Neural-network predictions for materials that may not exist:

We ran an ML model of a learned potential on amorphous Si0.37Sb0.07Te0.28S0.28 and found that its density (d) is 3.23 g/cm3.
When amorphous Mg0.44Si0.31Sr0.25O1.31 is calculated with an ML model of a learned potential, the density (d) is 3.31 g/cm3.
When amorphous Ge0.3Si0.07Se0.63 is calculated with an ML model of a learned potential, the density (d) is 4.01 g/cm3.
We ran an ML model of a learned potential on amorphous As28Te32Se40 and found that its density (d) is 4.81 g/cm3.